* a-Se₄₆As₃₁Te₂₃: ML-r²SCAN with HSE06's shift (remark: a learned potential made the glass; this method failed a lab check) estimated Tauc optical gap 1.11 eV
* amorphous Ta83Ti11Hf6 oxide: ML-r²SCAN with HSE06's shift (remark: a learned potential made the glass; this method failed a lab check) estimated Tauc optical gap 4.52 eV
* amorphous As2Sn5Se83Te10: ML-r²SCAN with HSE06's shift (remark: a learned potential made the glass; this method failed a lab check) estimated Tauc optical gap 1.17 eV
* amorphous Bi91La9 oxynitride with 20% N: ML-r²SCAN with HSE06's shift (remark: a learned potential made the glass; this method failed a lab check) estimated Tauc optical gap 2.49 eV
* a-Al₂O₃-SiO₂-Y₂O₃-GeO₂ (molar ratio 49.6:34.6:7.9:7.9): ML-r²SCAN with HSE06's shift (remark: a learned potential made the glass; this method failed a lab check) estimated Tauc optical gap 5.71 eV
* amorphous Na54Cu46 oxide: ML-r²SCAN with HSE06's shift (remark: a learned potential made the glass; this method failed a lab check) estimated Tauc optical gap 3.11 eV
* a-SiO₂-ZnO-Al₂O₃ (molar ratio 71.6:23.2:5.3): ML-r²SCAN with HSE06's shift (remark: a learned potential made the glass; this method failed a lab check) estimated Tauc optical gap 5.04 eV
* a-ZrO₂-Ta₂O₅-Nb₂O₅ (molar ratio 65.8:26.8:7.4): ML-r²SCAN with HSE06's shift (remark: a learned potential made the glass; this method failed a lab check) estimated Tauc optical gap 4.58 eV